Q: What does ML-r2SCAN+rVV10 give for monoclinic C2 Mn1 O2 S2 (No. 12)?
A: The E_form is -0.69 eV per atom.

Task: estimate the ML-r²SCAN result for Ag2BeGeSe4 (I-4).
Answer: ε∞ 8.0

Task: estimate the ML-r2SCAN+U, with HSE06's ε∞ result for rhombohedral Br6 Mn1 Nb1 (No. 148).
Answer: ε(0) 9.3

Task: estimate the ML-HSE06 result for the (100) surface of LiCaAsO3 (P21/c) (from the bulk band edges).
Answer: E_vac − E_VBM 5.80 eV

Q: What does ML-HSE06 give for orthorhombic (C₈H₁₄N₂)Cl₂ (No. 53)?
A: The predicted energy band gap is 5.08 eV.

Task: estimate the ML-r2SCAN+rVV10 with HSE06 band edges result for a Mo₂B(101) [I4/mcm] contact to CdO(100) [Fm-3m], lattice match 2 (remark: this method failed a lab check).
Answer: electron Schottky barrier -1.02 eV

Task: estimate the ML-r2SCAN with HSE06 band edges result for the point defect Oᵢ in monoclinic Ca1 O7 Pt1 V2 (No. 4) (in the growth that favours it most) (remark: further charges may be stable).
Answer: energy of defect formation with the Fermi level at the gap centre 1.52 eV

Q: What does ML-r2SCAN and HSE06 give for triclinic B1 F11 K2 Ni1 Pt2 (No. 2)?
A: The ε(0) is 4.88.

Q: What does ML-r2SCAN+rVV10 give for amorphous In-doped B₂O₃ (21 cation % In) (remark: a learned potential made the glass)?
A: The mass per unit volume is 3.22 g/cm^3.

Q: What does ML-r2SCAN+rVV10 with HSE06 band edges give for Co on Ga's site in Ga3Te2S (Cm) (remark: further charges may be stable)?
A: The (+/0) charge transition level above the VBM is 0.01 eV.

Task: estimate the ML-r2SCAN and PBEsol+U result for tetragonal K1 Li1 Na1 P1 S4 (No. 82).
Answer: ε(0) 7.9

Q: What does ML-RPBE give for the (0001) surface of trigonal Cu1 Ru1 Sb1 (No. 153)?
A: The CO adsorption energy (RPBE) is -1.83 eV.